Every entry in this file is a machine-learned estimate of what the listed functional would return, not a calculated or measured result. Some random noise has been added.

At the ML-predicted HSE06 level, the pairing energy (positive means attraction) for neutral pair from neutral constituents for a defect pair of the Pd interstitial and the Cl interstitial (Pd_i–Cl_i) in Ge is 1.1 eV.
The cluster binding energy (isolated neutral vacancy and dopants minus the neutral cluster) for a cluster of two Ge and two Mg substituted next to a vacancy in diamond cubic Si (Fd-3m), according to ML-predicted HSE06, is 5.3 eV.
Applied to substitutional Mo complexed with Au in an interstitial position in Si, ML-predicted HSE06 gives the binding energy (positive means attraction) for neutral defects as about 3.2 eV.
The ML-predicted HSE06 data give the binding energy of the complex (positive = bound) for neutral defects for gold in an interstitial position paired with a gold substitutional ($\mathrm{Au_{i}}$–$\mathrm{Au_{Ge}}$) in Ge as 0.88 eV.
The predicted binding energy (positive if they attract) (between neutral defects) for an As_{Si}-W_{Ge} pair in zinc blende Si0.5Ge0.5 (ordered alloy), using ML-predicted HSE06, is 1.8 eV.
The ML-predicted HSE06 functional places the total cluster binding energy for a vacancy decorated with one As and two Se on adjacent substitutional sites in diamond cubic silicon (Fd3̄m) (remark: all defects neutral) at 6.9 eV.
The ML-predicted HSE06 pairing energy (positive = bound) for neutral defects for Ni on Ge's site next to Sr on Ge's site in diamond-cubic Ge (Fd-3m) is about 1.62 eV.
